Surrogate-model predictions

crystal  space group  system  method  binding energy (> 0 is attractive) for (Nb_Hf-Te_O)^{•••••••} from Nb_Hf^{•} + Te_O^{••••••} [eV]
monoclinic HfO2  P21/c  Nb on Hf's site next to Te on O's site  ML-predicted DFT-HSE06  -0.94